Surrogate-model predictions

4H-SiC (space group P63mc), Ca on C's site next to P on C's site
functional: ML-HSE06
equilibrium binding energy at the conduction band's bottom: 0.64 eV

bixbyite In2O3, C at an interstitial site and the Ca-on-In substitution on neighbouring sites
functional: ML-estimated HSE06
binding energy at E_F = the host's own trapped hole's level: 1.85 eV

monoclinic ZrO2 (space group P21/c), zinc on the zirconium site beside tantalum substituting for zirconium
functional: ML-HSE06
binding energy (positive if they attract) (Ta_Zr(+1) + Zn_Zr(-1) → Ta_Zr–Zn_Zr(0)): 0.39 eV

hexagonal La2O3 (space group P-3m1), interstitial O adjacent to B substituting for La
functional: ML-HSE06
association energy for B_La(0) + O_i(+2) → B_La–O_i(+2): 0.54 eV

2H-MoS2, Cl substituting for S next to Mn at an interstitial site
functional: surrogate HSE06
pair binding energy at total charge +2: 0.06 eV

α-Ge, substitutional tellurium on the germanium sublattice next to a carbon atom at an interstitial site
functional: estimated HSE06
binding energy for Te_Ge(+2) + C_i(-1) → Te_Ge–C_i(+1): 0.93 eV

Si, substitutional Sn impurity complexed with a vanadium interstitial
functional: surrogate HSE
binding energy (positive if they attract) (Fermi level at the conduction band's bottom): 0.12 eV

InGaZnO4 (space group P2/m), Ta_In substitution paired with an extra, interstitial Fe atom, an ordered alloy
functional: ML-HSE06
stabilization energy of the pair in Ta_In(+2) + Fe_i(0) → Ta_In–Fe_i(+2): 0.14 eV

Hf0.5Zr0.5O2 in hafnia's polar orthorhombic form, with Hf and Zr in alternate (001) planes, nearest-neighbour pair of one Sc atom in place of a host Hf atom and Si occupying one Zr site
functional: ML-predicted HSE06
complex binding energy for total charge -2: 0.06 eV

wurtzite GaN, extra, interstitial Be atom beside O in place of one N atom
functional: ML-HSE06
binding energy (positive if they attract) (O_N(+1) + Be_i(+2) → O_N–Be_i(+3)): -1.23 eV

θ-Al2O3, Ge occupying one Al site next to F occupying one O site
functional: ML-predicted HSE06
binding energy (positive if they attract) (F_O(-1) + Ge_Al(-1) → F_O–Ge_Al(-2)): 1.29 eV

monoclinic HfO2 (space group P21/c), substitutional P on the Hf sublattice paired with Y at a Hf site
functional: ML-HSE06
binding energy for all-neutral constituents: 4.37 eV

rhombohedral LaAlO3, 1NN complex of the Sn-on-La substitution with Ga at a site normally held by La
functional: estimated HSE06
binding energy (positive if they attract) (Ga_La(+1) + Sn_La(+1) → Ga_La–Sn_La(+2)): 0.21 eV

diamond, Ge on C's site next to a vacancy of C
functional: ML-predicted HSE06
reaction energy gain for Ge_C(0) + v_C(0) → Ge_C–v_C(0): 6.32 eV

h-BN (space group P63/mmc), C atom occupying a B site next to a F atom occupying a N site
functional: ML-HSE06
association energy for C_B(+1) + F_N(0) → C_B–F_N(+1): 1.6 eV

α-quartz SiO2, Ba atom occupying a Si site next to C on the O site
functional: ML-HSE06
binding energy (positive if they attract) (between neutral defects): 5.2 eV

zinc-blende AlAs (space group F-43m), Cl on As's site next to Te on As's site
functional: ML-estimated HSE06
binding energy evaluated at mid-gap: -0.38 eV

wurtzite AlN, nearest-neighbour configuration of the Al_i defect and Sb occupying one Al site
functional: surrogate HSE06
binding energy for E_F pinned at the conduction band's bottom: 2.46 eV

anatase TiO2 (space group I41/amd), first-neighbour pair formed by a single Ca atom replacing Ti and substitutional Mg on the Ti site
functional: ML-estimated HSE06
binding energy (positive if they attract) (Ca_Ti(0) + Mg_Ti(0) → Ca_Ti–Mg_Ti(0)): 0.76 eV

β-Ga2O3 (space group C2/m), C on O's site next to Ta on Ga's site
functional: ML-estimated HSE06
fixed-charge binding energy (q = +2): 0.09 eV

zinc-blende InP, extra, interstitial hydrogen atom paired with an extra, interstitial nitrogen atom
functional: ML-estimated HSE06
binding energy associated with H_i(+1) + N_i(-1) → H_i–N_i(0): 1.89 eV